Surrogate-model predictions

ML-predicted r²SCAN+rVV10 run on Cmcm Pd3Te2(010) on Pm-3m CsBr(100) (remark: this method failed a lab check: work of separation) finished: ideal work of separation (W_sep) = 0.4 J/m²
ML-predicted r²SCAN+rVV10 run on film of Au(111) on Y-terminated YB2(11−21) (remark: this method has passed no lab check, and failed one on pairs that react) finished: separation work = 2.6 J/m²
ML-predicted r²SCAN+rVV10 run on P6/mmm LaCu2(0001) on Fm-3m ThN(111) finished: ideal work of separation (W_sep) = 2.8 J/m²
ML-predicted r²SCAN+rVV10 run on SrSn(010)/YIr2(111) interface finished: ideal work of separation (W_sep) = 2.2 J/m²
ML-predicted r²SCAN+rVV10 run on Pm-3m TiRu(100) on P-6m2 NbN(10-11) finished: ideal work of separation (W_sep) = 4.2 J/m²
ML-predicted r²SCAN+rVV10 run on film of Sr(111) on NiGe(111) (remark: this method has passed no lab check, and failed one on pairs that react) finished: separation work = 1.9 J/m²
ML-predicted r²SCAN+rVV10 run on film of Ca(111) on MgB2(10−11) (remark: this method has passed no lab check, and failed one on pairs that react) finished: separation work = 1.8 J/m²
ML-predicted r²SCAN+rVV10 run on CaPtO3(010)/Cu2HgSiS4(010) interface finished: ideal work of separation (W_sep) = 0.9 J/m²